Surrogate-model predictions

| Compound | Theory | Remark | Ideal work of separation [J m-2] |
|---|---|---|---|
| tetragonal WSi2(001) with a monoclinic NbSb2(20-1) overlayer | estimated r2SCAN+rVV10 | - | 1.8 |
| monoclinic Ni3Sn4(100) with a rhombohedral Bi(01-12) overlayer | estimated r2SCAN+rVV10 | - | 1.7 |
| C2/m Nb2Se(001) on P63/mmc Mg(0001) | estimated r2SCAN+rVV10 | - | 1 |
| tetragonal InGaSb2(100) [zincblende (110)] with a β-Mo2N(001) overlayer | estimated r2SCAN+rVV10 | this method failed a lab check: work of separation | 1.6 |
| P42/mnm Ti2N(210) on P-3m1 MgBe2N2(10-11) | estimated r2SCAN+rVV10 | this method failed a lab check: work of separation | 2.8 |
| orthorhombic Si2N2O(110) with a MAX-phase Ti2GaN(0001) overlayer | estimated r2SCAN+rVV10 | this method failed a lab check: work of separation | 3 |
| Fm-3m CsF(110) on P42/mnm GeO2(110) | estimated r2SCAN+rVV10 | - | 0.6 |
| Fm-3m Co2MnAl(100) on Im-3m Nb(100) | estimated r2SCAN+rVV10 | - | 4.3 |
| hexagonal BaAg5(11-21) with a tetragonal Pt3Ge(211) overlayer | estimated r2SCAN+rVV10 | - | 2.4 |
| Fddd TiSi2(111) on I4/mmm ZrH2(101) | estimated r2SCAN+rVV10 | - | 2 |
| CrB-type NiB(111) with a tetragonal Ni2B(101) overlayer | estimated r2SCAN+rVV10 | - | 4.8 |
| hexagonal Si3N4(0001) with a β-ZrMo2O8(20-1) overlayer | estimated r2SCAN+rVV10 | - | 2.8 |